# Approximate values from a learned model for known or invented materials (not calculations)

Formula  Space group  Theory  E_form [eV per atom]
Sr8Si2Ir2Pt3  Pmc2_1  ML-r2SCAN  -0.7
GeSe  Fm-3m  ML-r2SCAN+rVV10  -0.1
La4P3S4  Amm2  ML-r2SCAN  -2.0
BaSrAgIn intermetallic  Amm2  ML-r2SCAN  -0.4
FeScInAlO6  P31m  ML-r2SCAN  -2.6
Sr2ZnCu2 intermetallic  Immm  ML-r2SCAN  -0.1
EuAg3GeP3O12  P-1  ML-r2SCAN  -2.0
Fe7Ga5Al19 intermetallic  R-3  ML-r2SCAN  -0.1